Values estimated by a neural network for materials that may not exist (not first-principles results)

ML-r²SCAN gives the (012) surface plane of K₃NbO₃S in P2₁/m (from the bulk band edges) an ionisation energy of 4.56 eV.
ML-r²SCAN predicts that EuHCl in P4/nmm has a CBM effective mass of 0.61 m₀.
ML-HSE06 predicts that CaSi₇N₁₀ in P1̄ has an estimated bandgap of 5.14 eV.
ML-r²SCAN+rVV10 predicts that the (310) surface plane of Hf₂YW₂ in P4/mbm has a work function of 3.55 eV.